Estimates, from a fitted model

# ML-estimated band gap [eV]; ML-estimated volume per atom V₀ [Å³]; ML-estimated Debye characteristic temperature [kelvin]; ML-estimated total thermal conductivity [W/m·K]
strontium aluminum nitride (Sr$_3$Al$_2$N$_4$) = 3.0, 15.5, 441, 2.70
aluminum silver bismuth sulfide (AlAg$_2$BiS$_4$) = 1.6, 22, 201, 0.386
indium thallium oxide (In$_5$TlO$_8$) = 3.0, 13.7, 348, 3.94
Nd10S19 = 2.0, 22, 313, 1.86
Ge0.969Ga0.0252Al0.0008Mo0.005O2 = 4.7, 12.2, 475, 16.2
GaBr$_{0.15}$Cl$_{2.85}$O$_9$ = 6.7, 14.7, 266, 1.94
Na4Mg0.3Zn0.7Ge2Se6 = 2.5, 25, 214, 0.67
Ag1 Ga1 Si1 Te4 = 1.5, 30, 185, 1.10
Sn0.92Hf0.08Se = 0.77, 27, 200, 0.81
Al$_{0.4}$Ga$_{0.6}$Sb$_4$S$_8$ = 1.7, 24, 219, 0.86
Na2CdSnS3.9Te0.1 (I-4) = 2.5, 26, 194, 1.86
Cd6 H12 O24 Zr6 = 4.5, 10.4, 413, 2.80
calcium beryllium antimonide (CaBe$_2$Sb$_2$) = 0.69, 22, 320, 7.3
Sr2SiTe2Se2 (P21/m) = 1.9, 30, 186, 0.81
B1 Gd1 O8 P2 = 7.5, 11.6, 513, 4.31
gallium silver selenide (Ga$_{1.97}$Ag$_{0.03}$Se$_{2.9}$) = 2.1, 25, 240, 1.96